Compound & Space group & System & Theory & Remark & Result \\
\hline
NiSiAl2 & #225 & - & ML-r²SCAN & - & electron-phonon resistivity at 300 K 10.3 uOhm cm \\
Cd3Te2Se & #156 & (21-30) facet & ML-r²SCAN+rVV10 & - & surface energy per unit area 0.38 J/m2 \\
Ga(010) on Sb2O3(100) (valentinite structure) & - & - & ML-r²SCAN+rVV10 & this method failed a lab check & interface separation energy 0.32 J/m2 \\
CaTi2SnO6 & P21 & - & ML-r²SCAN & - & E_form -2.95 eV/atom \\
a-B0.8Sc0.2O1.5/3C-SiC heterojunction & - & - & ML-r²SCAN with hybrid band edges & a learned potential made the glass; this method failed a lab check & CBO (barrier for electrons) 3.63 eV \\
orthorhombic Mg2SiO4(100)/tetragonal ScPO4(110) & - & - & ML-r²SCAN+rVV10 & this method failed a lab check & work of separation per unit area 0.83 J/m2 \\
CaTi4Al3Ga3Pt27 & Pm & - & ML-r²SCAN & - & predicted band-gap energy 0.00 eV \\
RuAl(110) on a Nb2O5(111) substrate & - & - & ML-r²SCAN+rVV10 with HSE06 band edges & - & barrier height ΦBn 0.55 eV \\